Surrogate-model predictions

Formula	Method	Remark	Work of separation [J/m²]
LiOH(001) [P4/nmm] on a MoSe₂(0001) [P6₃/mmc] substrate	ML-estimated r2SCAN+rVV10	-	0.2
Ti(101̄1) [P6₃/mmc] on a CaGa₄O₇(110) [C2/c] substrate	ML-estimated r2SCAN+rVV10	this method failed a lab check: work of separation	3.2
Pt₃Si(110) [C2/m] on a KO(111) [Cmce] substrate	ML-estimated r2SCAN+rVV10	this method failed a lab check: work of separation	0.7
Fe(110) on top of O-ended delafossite-type PtCoO₂(0001)	ML-estimated r2SCAN+rVV10	this method has passed no lab check, and failed one on pairs that react	4.1
Pd₃Sn(110) [Pm3̄m] on a Fe(100) [Im3̄m] substrate	ML-estimated r2SCAN+rVV10	-	3.5
NbO(100) [Pm3̄m] on a NdS(100) [Fm3̄m] substrate	ML-estimated r2SCAN+rVV10	-	2.3
BaAg₅(0001) [P6/mmm] on a LiF(100) [Fm3̄m] substrate	ML-estimated r2SCAN+rVV10	this method failed a lab check: work of separation	0.5
InTe(111) [Fm3̄m] on a NbP(101) [I4₁md] substrate	ML-estimated r2SCAN+rVV10	-	1.4
MoN(101̄0) [P6₃mc] on a Ta(110) [Im3̄m] substrate	ML-estimated r2SCAN+rVV10	-	5.4
Zr₃O(112̄3) [R3̄c] on a Pm(0001) [P6₃/mmc] substrate	ML-estimated r2SCAN+rVV10	-	2.7
BaSe₃(100) [P4̄2₁m] on a GaGeTe(0001) [R3̄m] substrate	ML-estimated r2SCAN+rVV10	-	0.3
Fm-3m LiCl(100) on P63/mmc YSF(10-10)	ML-estimated r2SCAN+rVV10	-	0.3
TbTe(100) [Fm3̄m] on a KCl(100) [Fm3̄m] substrate	ML-estimated r2SCAN+rVV10	this method failed a lab check: work of separation	0.5
Fm-3m Pt(111) on Pm-3m ThRh3(111)	ML-estimated r2SCAN+rVV10	-	4
AlGaAs₂(100) [P4̄m2] [zincblende (110)] on a PbI₂(0001) [P6₃mc] [4H polytype] substrate	ML-estimated r2SCAN+rVV10	-	0.2
BaMg₂As₂(101̄1) [P3̄m1] on a Sr₄As₂O(110) [I4/mmm] substrate	ML-estimated r2SCAN+rVV10	-	0.9
Pm-3m CsPbF3(100) on Pnnm OsSb2(101)	ML-estimated r2SCAN+rVV10	-	0.8
Cmcm YSi(001) on R-3m LiCoO2(0001)	ML-estimated r2SCAN+rVV10	this method failed a lab check: work of separation	1.1
PtIn₂(111) [Fm3̄m] on a FeNi₃(111) [Pm3̄m] substrate	ML-estimated r2SCAN+rVV10	-	2.4
Fe(100) [Im3̄m] on a Pt₂Si(112) [I4/mmm] substrate	ML-estimated r2SCAN+rVV10	-	3.8
Fm-3m LaP(100) on Fm-3m HfO2(111)	ML-estimated r2SCAN+rVV10	-	0.7
FeNi₃(110) [Pm3̄m] on a RuAl(110) [Pm3̄m] substrate	ML-estimated r2SCAN+rVV10	-	4.3
LuMg(100) [Pm3̄m] on a SrZn₂As₂(101̄1) [P3̄m1] substrate	ML-estimated r2SCAN+rVV10	this method failed a lab check: work of separation	1.9
Sr(0001) [P6₃/mmc] on a Mo(100) [Im3̄m] substrate	ML-estimated r2SCAN+rVV10	-	1.7